Surrogate-model predictions

crystal	case	method	remark	result
4H-SiC	complex of B on the Si site and a N_i interstitial	ML-predicted HSE06	-	binding energy (positive if they attract) (B_Si(-1) + N_i(0) → B_Si–N_i(-1)) 1.17 eV
baddeleyite-type HfO2	nearest-neighbour pair of the F_O substitutional defect and substitutional Li on the Hf site	ML-estimated HSE06	shallow levels aren't counted	+2/+1 level, VBM-referenced 0.28 eV
α-quartz SiO2	copper replacing a silicon atom beside a beryllium atom occupying a silicon site	estimated HSE06	shallow levels aren't counted	energy of the -2/-3 transition above the valence band top 4.43 eV